- MgAg2Zn4 (I4/mmm): ML-r2SCAN estimated band-gap energy 0.0 eV
- orthorhombic Al3Pd2La (Cmcm): ML-r2SCAN estimated band-gap energy 0.0 eV